crystal	functional	electron barrier [eV]
Mg-terminated KMgF3 (001) covered by Al (111)	ML-r²SCAN+rVV10 with HSE06 band edges	3.66
LaInO3 (001) covered by Au (001)	ML-r²SCAN+rVV10 with HSE06 band edges	2.17
YAlO3 (100) covered by Bi (0001)	ML-r²SCAN+rVV10 with HSE06 band edges	3.62
Ca-terminated CaTiO3 (010) covered by Ni (001)	ML-r²SCAN+rVV10 with HSE06 band edges	0.99
Au(001) on Zr-ended CaZrO3(010) (orthorhombic perovskite structure)	ML-r²SCAN+rVV10 with HSE06 band edges	2.83
LiYF4 (112) covered by Ni (001)	ML-r²SCAN+rVV10 with HSE06 band edges	4.06
AlN (10−10) covered by Sn (100)	ML-r²SCAN+rVV10 with HSE06 band edges	2.64
Ag(001) on LiTaO3(10−10) (lithium niobate structure)	ML-r²SCAN+rVV10 with HSE06 band edges	1.36
Ca(111) on Sn-ended SrSnO3(010) (orthorhombic perovskite structure)	ML-r²SCAN+rVV10 with HSE06 band edges	-0.16
NiAl(110) on CaF2(111) (fluorite structure)	ML-r²SCAN+rVV10 with HSE06 band edges	3.37
Sb2O3 (100) covered by NiAl (110)	ML-r²SCAN+rVV10 with HSE06 band edges	1.14
YF3 (111) covered by Pt (111)	ML-r²SCAN+rVV10 with HSE06 band edges	5.29
SrHfO3 (001) covered by Mo (110)	ML-r²SCAN+rVV10 with HSE06 band edges	1.44
Nb2O5 (100) covered by Ir (001)	ML-r²SCAN+rVV10 with HSE06 band edges	0.94
NaF (001) covered by Ru (0001)	ML-r²SCAN+rVV10 with HSE06 band edges	4.35
Nb2O5 (111) covered by Re (0001)	ML-r²SCAN+rVV10 with HSE06 band edges	0.57
rutile-type TiO2 (100) covered by Na (110)	ML-r²SCAN+rVV10 with HSE06 band edges	0.17
Ag(001) on GaN(10−10) (wurtzite structure)	ML-r²SCAN+rVV10 with HSE06 band edges	1.41
InTaO4 (010) covered by Ta (110)	ML-r²SCAN+rVV10 with HSE06 band edges	1.14
BaO-terminated BaZrO3 (001) covered by Ta (110)	ML-r²SCAN+rVV10 with HSE06 band edges	0.45
CaMoO4 (112) covered by Ti (0001)	ML-r²SCAN+rVV10 with HSE06 band edges	0.61
Sn(100) on GeO2(110) (rutile structure)	ML-r²SCAN+rVV10 with HSE06 band edges	0.53
ZnTiO3 (0001) covered by Ru (0001)	ML-r²SCAN+rVV10 with HSE06 band edges	1.81
Bi2O3 (−101) covered by Fe (110)	ML-r²SCAN+rVV10 with HSE06 band edges	1.30